Machine-learning estimates, not calculations

F-43m CdTe(110) on Fm-3m K2Te(110) by ML-predicted r²SCAN+rVV10 → work of separation 0.42 J/m²